A fitted model's guesses for materials that may not exist (not first-principles results):

LaGaO₃/BaGe₀.₂₅Ti₀.₇₅O₃ interface grown on Sr₀.₅Pb₀.₅Zr₀.₇₅Ge₀.₂₅O₃(001) by an ML model of a dielectric-dependent hybrid+SOC (remark: this method failed a lab check) => electron barrier from the first layer into the second -1.91 eV
amorphous Cu₂₅Se₇₅ by ML-r²SCAN (remark: a learned potential made the glass) => static dielectric constant 12.6
(110) Ca₂MgCu₂ surface (Immm) by ML-r²SCAN => work function 2.86 eV
Mn (P6₃/mmc), dilute solid solution of bismuth by ML-r²SCAN => heat of solution from its element 0.93 eV